Estimates for ideal, clean interfaces

According to ML-predicted r2SCAN+rVV10, Pnnm Ti2Se(100) on R3m NiS(02-21) has a work of interfacial separation of 3.2 J m-2. At the ML-predicted r2SCAN+rVV10 level, a film of P4/mmm PdHg(111) on Fm-3m Yb(111) shows a work of interfacial separation of 2.8 J m-2. According to ML-predicted r2SCAN+rVV10, a film of Pm-3m MgPd(110) on R-3m PtCoO2(0001) has a work of interfacial separation of 4.6 J m-2. At the ML-predicted r2SCAN+rVV10 level, a film of P4132 Ta3Al2C(100) on Pm-3m TmIn3(100) shows a work of interfacial separation of 2.9 J m-2.